Estimated by a model fitted to DFT

| Formula | Functional | Remark | W_sep [J m⁻²] |
|---|---|---|---|
| cubic Pd3Sn(111) deposited on tetragonal Sn(100) | ML-estimated r2SCAN+rVV10 | - | 2.05 |
| cubic YSb(100) deposited on tetragonal ZrAl3(001) | ML-estimated r2SCAN+rVV10 | - | 1.38 |
| orthorhombic Cu3Ge(100) deposited on rhombohedral NaNO3(0001) | ML-estimated r2SCAN+rVV10 | this method failed a lab check: work of separation | 0.29 |
| Pnma Pd3B(001) on F-43m ZnTe(110) | ML-estimated r2SCAN+rVV10 | this method failed a lab check: work of separation | 1.26 |
| tetragonal NbRu(101) deposited on 3C-Ag(110) | ML-estimated r2SCAN+rVV10 | - | 2.55 |
| tetragonal WSi2(110) deposited on hexagonal Hf5Si3(0001) | ML-estimated r2SCAN+rVV10 | - | 3.84 |
| tetragonal Mo5Si3(110) deposited on trigonal GaPO4(10-12) | ML-estimated r2SCAN+rVV10 | this method failed a lab check: work of separation | 2.3 |
| Pmmn CuTe(001) on P63/mmc MnTe(10-10) | ML-estimated r2SCAN+rVV10 | this method failed a lab check: work of separation | 0.38 |